Surrogate-model predictions

{"compound": "Pm-3m HoTl(110) on P63/mmc Co(10-10)", "method": "surrogate r²SCAN+rVV10", "W_sep [J m⁻²]": 3.12}
{"compound": "rhombohedral CaGa2As2 (11-20) with a cubic TaN (100) overlayer", "method": "surrogate r²SCAN+rVV10", "remark": "this method failed a lab check: work of separation", "W_sep [J m⁻²]": 1.33}
{"compound": "hexagonal ZnO (11-20) with a hexagonal NiAs (10-10) overlayer", "method": "surrogate r²SCAN+rVV10", "remark": "this method failed a lab check: work of separation", "W_sep [J m⁻²]": 0.75}
{"compound": "cubic PdAs2 (100) with a tetragonal Ba2Nb5O9 (001) overlayer", "method": "surrogate r²SCAN+rVV10", "W_sep [J m⁻²]": 1.41}